Machine-learning estimates, not calculations

TaN(101̄0) (P6̄m2)/FeCo(110) junction by estimated r²SCAN+rVV10 → W_sep 3.04 J m⁻²